Estimated by a model fitted to DFT

* LaSn3(111)/Ca3SiO(110) interface: estimated r²SCAN+rVV10 (remark: this method failed a lab check: work of separation) work of separation W_sep 1.24 J/m^2
* SrSnO3(101)/ZnIn2Se4(100) interface: estimated r²SCAN+rVV10 work of separation W_sep 0.39 J/m^2
* FeCo(110)/Hf5Ge3(10-11) interface: estimated r²SCAN+rVV10 work of separation W_sep 3.86 J/m^2
* SrPd2(111)/Sr(0001) interface: estimated r²SCAN+rVV10 work of separation W_sep 1.53 J/m^2
* tetragonal MoO2(101)/RhTe(10-10) interface: estimated r²SCAN+rVV10 work of separation W_sep 0.87 J/m^2
* Mo(111)/CuAu3(100) interface: estimated r²SCAN+rVV10 work of separation W_sep 3.84 J/m^2
* MgGeP2(110)/SiGe(110) interface: estimated r²SCAN+rVV10 work of separation W_sep 2.33 J/m^2
* Sc2C(0001)/B(10-11) interface: estimated r²SCAN+rVV10 (remark: this method failed a lab check: work of separation) work of separation W_sep 4 J/m^2
* NaCl(110)/Cu3VS4(110) interface: estimated r²SCAN+rVV10 work of separation W_sep 0.68 J/m^2
* Fm-3m Pb(111) on Pm-3m BaNbO3(100): estimated r²SCAN+rVV10 work of separation W_sep 0.94 J/m^2
* Sr-terminated SrVO3(001)–Bi(0001) interface: estimated r²SCAN+rVV10 (remark: this method has passed no lab check, and failed one on pairs that react) work of separation W_sep 0.56 J/m^2
* ZrRu(110)/YB12(110) interface: estimated r²SCAN+rVV10 work of separation W_sep 4.35 J/m^2
* P21 HfZrO4(102) [ferroelectric hafnia (210)] on P2/c ScTaO4(110): estimated r²SCAN+rVV10 work of separation W_sep 1.3 J/m^2
* orthorhombic BiVO4(010)/Si2N2O(110) interface: estimated r²SCAN+rVV10 work of separation W_sep 2.15 J/m^2
* Fm-3m Ag(111) on C2/m TiO(001): estimated r²SCAN+rVV10 work of separation W_sep 1.79 J/m^2
* Ta2C(01-11)/MnIr(112) interface: estimated r²SCAN+rVV10 work of separation W_sep 4.01 J/m^2
* PdGe(011)/NiB(010) interface: estimated r²SCAN+rVV10 work of separation W_sep 2.01 J/m^2
* P42/mnm CoGa3(111) on I4/mmm WSi2(101): estimated r²SCAN+rVV10 work of separation W_sep 2.57 J/m^2
* Au(111)/TmAu(110) interface: estimated r²SCAN+rVV10 work of separation W_sep 2.79 J/m^2
* P63/mmc Ti2GaN(0001) on Fm-3m TiC(100): estimated r²SCAN+rVV10 work of separation W_sep 4.29 J/m^2
* Ti2O(01-11)/TbZn(100) interface: estimated r²SCAN+rVV10 work of separation W_sep 2.76 J/m^2
* ScSi(010)/Ti3AlC(110) interface: estimated r²SCAN+rVV10 work of separation W_sep 3.44 J/m^2
* W2C(111)/bcc W(100) interface: estimated r²SCAN+rVV10 work of separation W_sep 6.15 J/m^2
* P63/mmc NbSe2(0001) on R-3m As(0001): estimated r²SCAN+rVV10 work of separation W_sep 0.39 J/m^2